β-Al1.25In0.5Ga0.25O3/β-Al0.5In0.5GaO3 heterojunction, strained to β-AlIn0.5Ga0.5O3 (001); an ML model of a dielectric-dependent hybrid+SOC (remark: this method failed a lab check); CBO (β-Al0.5In0.5GaO3 − β-Al1.25In0.5Ga0.25O3): -0.4 eV
La0.5Bi0.5AlO3/LaAlO3 heterojunction, strained to LSAT (001); an ML model of a dielectric-dependent hybrid+SOC (remark: this method failed a lab check); CBO (LaAlO3 − La0.5Bi0.5AlO3): 1.1 eV